Machine-learning estimates, not calculations

{"formula": "CuZn(110) on TaN-ended TaN(0001) (ε-TaN structure)", "xc": "surrogate r²SCAN+rVV10", "remark": "this method has passed no lab check, and failed one on pairs that react", "interface separation energy [J/m^2]": 2.1}
{"formula": "hexagonal Tm (0001)/rhombohedral KHoS2 (0001) stack", "xc": "surrogate r²SCAN+rVV10", "remark": "this method failed a lab check: work of separation", "work of separation per unit area [J/m^2]": 0.5}